# Neural-network predictions for real and hypothetical materials

AgRhHoAlTe4 [I-4], Ho on Al's site, in the growth that favours it most
functional: ML-r2SCAN+rVV10 with HSE06 band edges
remark: further charges may be stable
formation energy with Fermi level in mid gap: 1.36 eV

tetragonal AlPS4 [P-42c], hydrogen interstitial defect, under the most favorable growth conditions for the defect
functional: ML-r2SCAN+rVV10 with HSE06 band edges
remark: further charges may be stable
formation energy with Fermi level in mid gap: 1.79 eV